# Surrogate-model predictions for real and hypothetical materials

ML-r²SCAN predicts that triclinic ZnZr2WO8 (P-1, triclinic) has a bulk modulus of 170 GPa.